Values estimated by a neural network for known or invented materials:

## KSbP2S7 (space group P21/c)
ML-r2SCAN+rVV10 results
estimated least direct gap with spin-orbit coupling: 2.58 eV